| compound | symmetry | theory | intensity reflection coefficient at 450 nm [%] |
|---|---|---|---|
| Ba-Y compound BaY$_{2}$ | I4/mmm | ML-DFT (r2SCAN) | 52.2 |